Estimated by a model fitted to DFT

Crystal & Method & Remark & Work of separation [J/m²] \\
\hline
Ti$_{3}$Al (20$\bar{2}$1) [P6$_{3}$/mmc]/NbN (10$\bar{1}$0) [P$\bar{6}$m2] interface & ML-r2SCAN+rVV10 & - & 4.13 \\
ScPd$_{3}$ (110) [Pm$\bar{3}$m]/K$_{2}$PtS$_{2}$ (011) [Immm] interface & ML-r2SCAN+rVV10 & this method failed a lab check: work of separation & 1.11 \\
ZrW$_{2}$ (111) [Fd$\bar{3}$m]/CoSn (0001) [P6/mmm] interface & ML-r2SCAN+rVV10 & - & 5.13 \\
I41/amd Mo2N(101) on P63/mmc Mg(10-11) & ML-r2SCAN+rVV10 & - & 3.12 \\